NaSbO₃/La₀.₅Y₀.₅ScO₃ heterojunction, coherently strained to (001)-oriented LaAlO₃ by an ML model of a dielectric-dependent hybrid+SOC (remark: this method failed a lab check) => conduction-band offset (second layer minus the first layer) 3.33 eV
β-Ga₂O₃/β-(Al₀.₁₂₅Ga₀.₈₇₅)₂O₃ heterojunction, coherently strained to (−201)-oriented β-AlIn₀.₂₅Ga₀.₇₅O₃ by an ML model of a dielectric-dependent hybrid+SOC (remark: this method failed a lab check) => conduction-band offset (second layer minus the first layer) 0.18 eV
β-AlIn₀.₂₅Ga₀.₇₅O₃/β-Al₁.₂₅In₀.₂₅Ga₀.₅O₃ heterojunction, coherently strained to (010)-oriented β-Al₁.₅In₀.₂₅Ga₀.₂₅O₃ by an ML model of a dielectric-dependent hybrid+SOC (remark: this method failed a lab check) => conduction-band offset (second layer minus the first layer) 0.13 eV
β-(Al₀.₃₇₅Ga₀.₆₂₅)₂O₃/β-Al₀.₇₅In₀.₂₅GaO₃ heterojunction, coherently strained to (−201)-oriented β-Al₀.₅Ga₁.₅O₃ by an ML model of a dielectric-dependent hybrid+SOC (remark: this method failed a lab check) => conduction-band offset (second layer minus the first layer) -0.09 eV
β-Al₀.₅In₀.₂₅Ga₁.₂₅O₃/β-AlGaO₃ heterojunction, coherently strained to (−201)-oriented β-Al₁.₂₅In₀.₂₅Ga₀.₅O₃ by an ML model of a dielectric-dependent hybrid+SOC (remark: this method failed a lab check) => conduction-band offset (second layer minus the first layer) 0.59 eV
LaScO₃/BaSnO₃ heterojunction, coherently strained to (001)-oriented SrTiO₃ by an ML model of a dielectric-dependent hybrid+SOC (remark: this method failed a lab check) => conduction-band offset (second layer minus the first layer) -3.27 eV
β-(Al₀.₇₅Ga₀.₂₅)₂O₃/β-Al₀.₅In₀.₂₅Ga₁.₂₅O₃ heterojunction, coherently strained to (001)-oriented β-AlGaO₃ by an ML model of a dielectric-dependent hybrid+SOC (remark: this method failed a lab check) => conduction-band offset (second layer minus the first layer) -1.23 eV
BiAlO₃/LaScO₃ heterojunction, coherently strained to (001)-oriented SrTiO₃ by an ML model of a dielectric-dependent hybrid+SOC (remark: this method failed a lab check) => conduction-band offset (second layer minus the first layer) 2.80 eV